Rough figures, taken from calculations and perturbed at random

formula; symmetry; system; theory; remark; result
bixbyite In2O3; Ia-3; one Ga atom in place of a host In atom immediately neighbouring Sn substituting for In; approximate HSE06; -; Fermi-level-dependent binding energy at mid-gap -0.06 eV
monoclinic HfO2; P21/c; Mg in place of one Hf atom beside substitutional La on the Hf sublattice; approximate HSE06; -; energy gain upon La_Hf(-1) + Mg_Hf(-2) → La_Hf–Mg_Hf(-3) -0.46 eV
C; Fd-3m; C-site Se with an adjacent C vacancy [0], diamond-cubic; approximate r2SCAN; "r2SCAN's barrier changed by +0.40 eV from the smaller supercell to the larger, so it may not be converged in the cell's size; The program warned of excitonic_instability at the lowest form or on the highest hop, so an electronic state may not be the lowest; At the highest saddle the closed shell isn't the lowest electronic state"; long-range migration barrier (in all three dimensions) 8.59 eV
quartz (SiO2); P3221; Ga substituting for Si paired with substitutional Ga on the Si sublattice; approximate HSE06; -; -1/-2 thermodynamic level below the CBM 4.1 eV
monoclinic ZrO2; -; complex of a F_O substitution and silicon replacing a zirconium atom; approximate HSE06; -; transition level above valence band (+1/-1) 5.07 eV
rutile GeO2; P42/mnm; antimony atom occupying a germanium site next to an extra, interstitial hydrogen atom; approximate HSE06; -; charge-conserving binding energy for Sb_Ge(+1) + H_i(+1) → Sb_Ge–H_i(+2) -0.31 eV
4H-SiC; P63mc; arsenic replacing a silicon atom next to an arsenic atom occupying a silicon site; approximate HSE06; a level of As_Si–As_Si(0) may be missing; thermodynamic +2/0 level above the valence band 3.14 eV
Al2O3; -; interstitially diffusing Mo carrying total charge +3, corundum, unpaired electrons: 3; approximate HSE06; 1 of the search's elastic bands or relaxations gave no result, which could hide a lower path; energy barrier for diffusion (excluding formation) (along [0 0 1]) 3.68 eV
rutile SnO2; -; complex of Ga substituting for Sn and In substituting for Sn; approximate HSE06; the host may rearrange around Ga_Sn–In_Sn(0); 0/-1 transition level relative to the CBM (downward) 1.79 eV
hexagonal La2O3; P-3m1; one Hf atom in place of a host La atom with a single La vacancy as its nearest neighbour; approximate HSE06; Hf_La–v_La(-4) may not be converged; binding energy (positive if they attract) (Hf_La(-1) + v_La(-3) → Hf_La–v_La(-4)) 0.05 eV
beta-Ga2O3; C2/m; one Li atom in place of a host Ga atom in the first coordination shell of the In-on-Ga substitution; approximate HSE06; -; transition level above valence band (0/-1) 1.36 eV
ZrSiO4; I41/amd; N_O-V_O complex; approximate HSE06; N_O–v_O(+1) has rearranged away from the named sites; +1/-1 ionization level above the VBM 3.59 eV
Ge-I; -; P substituting for Ge beside Ga substituting for Ge; approximate HSE06; -; E_B (neutral) 1.41 eV
InGaZnO4; P2/m; nearest-neighbour pair of the In monovacancy and the Sn_In substitutional defect, an ordered alloy; approximate HSE06; "Sn_In–v_In(+2) can rearrange into a lower defect; the host may rearrange around Sn_In–v_In(+2); a lower state of Sn_In–v_In(+2) may be missing; the host may rearrange around v_In(0)"; binding energy (positive if they attract) (Sn_In(+1) + v_In(0) + h⁺ → Sn_In–v_In(+2)) 0.85 eV
wurtzite ZnO; P63mc; Na on Zn's site next to a vacancy of O; approximate HSE06; a level of Na_Zn may be missing; binding energy (positive if they attract) (Na_Zn(-1) + v_O(+2) → Na_Zn–v_O(+1)) 1.11 eV
zinc-blende GaP; -; +1 state of B on interstitial sites; approximate r2SCAN; -; migration barrier (in all three dimensions) 0.78 eV
wurtzite AlN; P63mc; nearest-neighbor pair of a Ga atom occupying an Al site and Ca substituting for Al; approximate HSE06; -; pair binding energy (Ca_Al(+1) + Ga_Al(0) → Ca_Al–Ga_Al(+1)) 0.05 eV
zinc-blende ZnS; -; Ag substituting for Zn as a nearest neighbour of the Zn vacancy; approximate HSE06; Ag_Zn–v_Zn can rearrange into a lower defect; binding energy evaluated at the conduction band's bottom -1.42 eV
GaN; P63mc; W migration by the interstitial mechanism, wurtzite, charge +3, unpaired electrons: 1; approximate r2SCAN; -; migration enthalpy (within the (0 0 1) plane) 1.56 eV
bixbyite Y2O3; -; P_i, q = -1; approximate r2SCAN; -; migration barrier (in all three dimensions) 1.27 eV
silicon; -; C_Si-Cl_i complex; approximate HSE06; -; energy released by the reaction C_Si(0) + Cl_i(+1) → C_Si–Cl_i(+1) 0.82 eV
ZnTe; F-43m; Ag migration by the interstitial mechanism, zinc-blende, charge +1; approximate r2SCAN; -; long-range migration barrier (in all three dimensions) 0.35 eV
cubic Sc2O3; Ia-3; complex of Al replacing a Sc atom and Mg replacing a Sc atom; approximate HSE06; -; energy lowering upon pairing, Al_Sc(0) + Mg_Sc(0) → Al_Sc–Mg_Sc(0) 0.1 eV
beta-Si3N4; P63/m; nearest-neighbour pair of C occupying one N site and a single Hf atom replacing Si; approximate HSE06; -; neutral-state association energy -0.22 eV